Learned estimates of DFT results for known or invented materials (not simulated directly):

When the Tl (0001)/LiCl (001) interface is calculated with ML-r2SCAN+rVV10 (remark: this method failed a lab check), the interfacial cleavage energy is 0.3 J m-2.

We ran ML-r2SCAN+rVV10 on the Cu3Au (111)/ZnWO4 (010) interface (remark: this method failed a lab check) and found that its interfacial cleavage energy is 0.8 J m-2.

When the La (001)/LaAlO3 (10−14) interface is calculated with ML-r2SCAN+rVV10 (remark: this method failed a lab check), the interfacial cleavage energy is 1.6 J m-2.

When Ir(111) on MoSi2(101) (molybdenum disilicide structure) is calculated with ML-r2SCAN+rVV10 (remark: this method failed a lab check), the interfacial cleavage energy is 4.7 J m-2.

We ran ML-r2SCAN+rVV10 on the Cu (001)/SrO (110) interface (remark: this method failed a lab check) and found that its interfacial cleavage energy is 1.4 J m-2.

We ran ML-r2SCAN+rVV10 on the Sr (111)/α-cristobalite-type SiO2 (101) interface (remark: this method failed a lab check) and found that its interfacial cleavage energy is 0.5 J m-2.

We ran ML-r2SCAN+rVV10 on Ga(010) on Li2O(110) (antifluorite structure) (remark: this method failed a lab check) and found that its interfacial cleavage energy is 1.0 J m-2.

When the Re (0001)/SrO (001) interface is calculated with ML-r2SCAN+rVV10 (remark: this method failed a lab check), the interfacial cleavage energy is 1.0 J m-2.

When the Pd (001)/Nb2C (01−11) interface is calculated with ML-r2SCAN+rVV10 (remark: this method failed a lab check), the interfacial cleavage energy is 4.4 J m-2.

When the Rh (001)/MoSi-ended Mo3Si (001) interface is calculated with ML-r2SCAN+rVV10 (remark: this method failed a lab check), the interfacial cleavage energy is 5.2 J m-2.

When In(101) on LaGaO3(100) (orthorhombic perovskite structure) is calculated with ML-r2SCAN+rVV10 (remark: this method failed a lab check), the interfacial cleavage energy is 0.8 J m-2.

We ran ML-r2SCAN+rVV10 on the Cu3Au (111)/MoSi2 (101) interface (remark: this method failed a lab check) and found that its interfacial cleavage energy is 3.1 J m-2.

When the Y (0001)/rutile-type TiO2 (110) interface is calculated with ML-r2SCAN+rVV10 (remark: this method failed a lab check), the interfacial cleavage energy is 3.7 J m-2.

We ran ML-r2SCAN+rVV10 on the Os (0001)/YAlO3 (100) interface (remark: this method failed a lab check) and found that its interfacial cleavage energy is 1.5 J m-2.

We ran ML-r2SCAN+rVV10 on the Au (001)/WO2 (100) interface (remark: this method failed a lab check) and found that its interfacial cleavage energy is 1.3 J m-2.

We ran ML-r2SCAN+rVV10 on the AgMg (110)/LiGaO2 (010) interface (remark: this method failed a lab check) and found that its interfacial cleavage energy is 1.5 J m-2.

We ran ML-r2SCAN+rVV10 on the Pt3Sn (111)/WSi2 (001) interface (remark: this method failed a lab check) and found that its interfacial cleavage energy is 3.6 J m-2.

We ran ML-r2SCAN+rVV10 on the Cu (111)/LiYF4 (101) interface (remark: this method failed a lab check) and found that its interfacial cleavage energy is 0.4 J m-2.

When the Cu (111)/LiCl (001) interface is calculated with ML-r2SCAN+rVV10 (remark: this method failed a lab check), the interfacial cleavage energy is 0.4 J m-2.

When Pd(111) on OsB2(210) (ruthenium diboride structure) is calculated with ML-r2SCAN+rVV10 (remark: this method failed a lab check), the interfacial cleavage energy is 3.7 J m-2.

When the Os (0001)/Bi2O3 (−101) interface is calculated with ML-r2SCAN+rVV10 (remark: this method failed a lab check), the interfacial cleavage energy is 1.3 J m-2.

When the Tl (0001)/YAlO3 (100) interface is calculated with ML-r2SCAN+rVV10 (remark: this method failed a lab check), the interfacial cleavage energy is 0.6 J m-2.

We ran ML-r2SCAN+rVV10 on Cu3Au(111) on Mo2N(100) (anti-anatase structure) (remark: this method failed a lab check) and found that its interfacial cleavage energy is 2.9 J m-2.

We ran ML-r2SCAN+rVV10 on the Re (0001)/TiO2-ended BaTiO3 (001) interface (remark: this method failed a lab check) and found that its interfacial cleavage energy is 2.1 J m-2.

We ran ML-r2SCAN+rVV10 on Co(0001) on In2O3(110) (bixbyite structure) (remark: this method failed a lab check) and found that its interfacial cleavage energy is 2.0 J m-2.

We ran ML-r2SCAN+rVV10 on the CoAl (110)/YSi (111) interface (remark: this method failed a lab check) and found that its interfacial cleavage energy is 2.7 J m-2.

We ran ML-r2SCAN+rVV10 on the Co (0001)/diamond-type C (001) interface (remark: this method failed a lab check) and found that its interfacial cleavage energy is 3.8 J m-2.

When the Li (110)/Li3PO4 (010) interface is calculated with ML-r2SCAN+rVV10 (remark: this method failed a lab check), the interfacial cleavage energy is 0.5 J m-2.

We ran ML-r2SCAN+rVV10 on Hf(0001) on Ca-ended CaZrO3(010) (orthorhombic perovskite structure) (remark: this method failed a lab check) and found that its interfacial cleavage energy is 1.7 J m-2.

We ran ML-r2SCAN+rVV10 on Cr(110) on LaScO3(001) (orthorhombic perovskite structure) (remark: this method failed a lab check) and found that its interfacial cleavage energy is 2.1 J m-2.

When Au(001) on AlN(10−10) (wurtzite structure) is calculated with ML-r2SCAN+rVV10 (remark: this method failed a lab check), the interfacial cleavage energy is 1.9 J m-2.

We ran ML-r2SCAN+rVV10 on the Os (0001)/KCl (110) interface (remark: this method failed a lab check) and found that its interfacial cleavage energy is 0.5 J m-2.